Output of a DFT surrogate for materials that may not exist (not calculations).

ML-DFT (r2SCAN) predicts that WScBa2O5N (space group #107) has an electron effective mass m* of 0.78 mₑ.
ML-hybrid DFT (HSE06) gives ScLi5F8 (space group #140) an electronic part of the relative permittivity (εel) of 2.07.
ML-r2SCAN with HSE06 band edges gives N at the S position in Cu2CaS2 (space group #164) (remark: further charges may be stable) a (0/-1) defect level above the top of the valence band of 0.16 eV.
ML-DFT (r2SCAN) predicts that ScBeCH (space group #186) has a bulk modulus K of 145 GPa.
ML-hybrid DFT (HSE06) predicts that CoFeP2 (space group #11) has a predicted VBM–CBM gap of 0.00 eV.
ML-DFT (r2SCAN) gives a (101)-oriented surface of Ga8Fe17MnTa6 (space group #107) an E_surf of 2.37 J m⁻².
ML-r2SCAN+rVV10 predicts that AlGaMg4LiKTe8 (space group #111) has a predicted VBM–CBM gap of 1.68 eV.
ML-r2SCAN+rVV10 predicts that ScSeS (space group C2/c) has a shear modulus μ of 31.1 GPa.
ML-r2SCAN+rVV10 gives TaIr3 (110) on top of Zr2Si (101) (remark: this method failed a lab check) an ideal work of separation of 5.22 J m⁻².
ML-DFT (r2SCAN) predicts that a (321)-oriented surface of AuRbH2 (space group #140) (from the bulk band edges) has a valence band maximum below the vacuum level of 4.04 eV.
ML-r2SCAN+rVV10 gives amorphous tin-antimony-tellurium (62 at.% Sn, 28 at.% Sb and 10 at.% Te) (remark: a learned potential made the glass) a Young's modulus of 39.2 GPa.
ML-r2SCAN+rVV10 with HSE06 band edges gives Mo3Te4 (01-12)/MnF2 (110) (remark: this method failed a lab check) an n-type SBH of 2.63 eV.
ML-r2SCAN+rVV10 predicts that a-Ta15Y15B3.7Zr2.9O47.6N15.9 (remark: a learned potential made the glass) has a ΔEf of -2.94 eV/atom.
ML-DFT (r2SCAN) predicts that a (112)-oriented surface of CdY5P (space group #123) has an electron work function of 3.27 eV.
ML-DFT (r2SCAN) predicts that BeBaNa2I6 (space group #36) has an enthalpy of formation of -1.41 eV/atom.
ML-DFT (r2SCAN) gives Al4PdRhSr2 (space group #38) a free-carrier plasma frequency of 4.15 eV.
ML-DFT (r2SCAN) predicts that OsRh on amorphous Al2O3 with 4.5 O/nm² between them (remark: a learned potential made the glass) has a work of separation W_sep without relaxation of 1.66 J m⁻².
ML-DFT (r2SCAN) gives RhPS (space group #29) (remark: without LO-TO splitting) a maximum zone-center phonon frequency (no LO-TO splitting) of 471 cm⁻¹.
ML-r2SCAN+U gives WMo7O24 (space group #7) an electron effective mass m* of 1.11 mₑ.
ML-r2SCAN with HSE06 band edges predicts that VSb2 on 4H-SiC(000-1) (remark: this method failed a lab check) has an n-type SBH of 1.52 eV.
ML-GW (G0W0@HSE06) predicts that SnHgCu2Se2S2 (space group #42) has a predicted VBM–CBM gap of 0.37 eV.
ML-r2SCAN+rVV10 with HSE06 band edges gives an Ag vacancy in TaCr3Ag2S8 (space group #10) (growth conditions giving the lowest defect formation energy) (remark: further charges may be stable) a formation energy for EF in the middle of the band gap of 0.21 eV.
ML-r2SCAN, quasi-harmonic to first order predicts that SrAgSi (space group I-4m2) has a mean linear thermal expansion coefficient at 300 K from r2SCAN of 15.6 10⁻⁶/K.
ML-DFT (r2SCAN) gives Sc2Mn2Si2C (space group C2/m) an enthalpy of formation of -0.59 eV/atom.